* bcc chromium metal, isolated Nb solute atom: ML-DFT (r2SCAN) enthalpy of solution from the pure element 0.77 eV
* Y (Im-3m), dilute Bi solute: ML-DFT (r2SCAN) enthalpy of solution from the pure element -1.95 eV